These calculated values have been blurred a little, so none is exact.

The entry for Fe in place of Ga or In at the interface of In0.25Ga0.75N on GaN(0001) (2.85×10¹⁴ per cm²) (remark: a nearly equal site gives another shift) records the approximate HSE energy with respect to the main interfacial site when replacing gallium in the first atomic layer of GaN as 0.03 eV.
Entry for strontium at the hafnium position adjacent to a missing oxygen atom in baddeleyite-type HfO₂ (remark: the host may rearrange around Sr_Hf–v_O(+2); a lower state of Sr_Hf–v_O(+2) may be missing; the host may rearrange around Sr_Hf(0)): approximate HSE E_bind ((Sr_Hf–v_O)²⁺ formed from Sr_Hf⁰ + v_O²⁺, positive means attraction) = 1.19 eV.
The approximate r²SCAN number for the (0/+) thermodynamic transition level above the valence band edge of fluorine at the oxygen position adjacent to a missing oxygen atom in α-quartz O₂Si is 3.9 eV.
Next is Bi in place of As or P at the interface of In0.5Al0.5As on InP(001) (0.72×10¹⁴ per cm²), where approximate r²SCAN puts the impurity segregation energy (interface minus bulk In₀.₅Al₀.₅As) at -0.10 eV.
If you need the migration energy barrier along the [1 0 1̄] direction for Ta migration by the interstitial mechanism in HfZrO4 (Pc, ordered ferroelectric, charge +5) (remark: The r2SCAN search in the smaller supercell gave a path whose top lies 0.3 eV above this path's highest saddle in that same cell; r2SCAN's barrier changed by -0.65 eV from the smaller supercell to the larger, so it may not be converged in the cell's size), approximate HSE gives 2.54 eV.
We consider nitrogen at the oxygen position adjacent to titanium at the indium position in cubic In₂O₃, for which the approximate HSE E_bind ((N_O–Ti_In)²⁺ formed from N_O⁺ + Ti_In⁺, positive means attraction) is about 0.76 eV.
The table lists the approximate HSE (2-/0) thermodynamic transition level below the conduction band edge for a missing sulfur atom adjacent to a missing zinc atom in cubic SZn as 0.91 eV.
In this work, the work of separation without relaxation for monolayer BiOI on Ir(110) at the approximate r²SCAN+rVV10 level is about 1.55 J m-2.
Checked the approximate PBE0 E_bind ((v_O–v_O)²⁻ formed from v_O⁻ + v_O⁻, positive means attraction) for a missing oxygen atom adjacent to a missing oxygen atom in monoclinic O₂Zr and got about -0.1 eV.
For reference, the approximate r²SCAN metastable (-/0) thermodynamic transition level above the valence band edge for aluminum at the germanium position adjacent to a missing oxygen atom in argutite (GeO₂) is about 1.71 eV.
We report the approximate HSE 3D migration barrier for migration of the carbon interstitial in MgO (neutral charge state, unpaired electrons: 2) as about 3.04 eV.
The approximate HSE value of the valence band lineup (Si₀.₅Ge₀.₅ measured from Ge) for the interface between the Si₀.₅Ge₀.₅ film and the Ge(001) substrate (remark: the alloy is an ordered stand-in) is -0.03 eV.
For a system consisting of monolayer antimonene on a nickel monoaluminide (110) electrode (remark: this method failed a lab check: a barrier's change between two contacts, against spectra), the approximate r²SCAN+rVV10 with HSE06 band edges Schottky barrier Φ_p is 0.82 eV.
